Machine-learning estimates, not calculations

ML-predicted r2SCAN+rVV10 predicts that Ga(010) on WO2(100) (tugarinovite structure) (remark: this method has passed no lab check, and failed one on pairs that react) has an ideal work of separation (W_sep) of 1.48 J m⁻².